Machine-learning estimates, not calculations

Calculations on Cmce Ga(111) on Pm-3m LiTl(110) with ML-r2SCAN+rVV10 yield a work of separation per unit area of 1.32 J m⁻².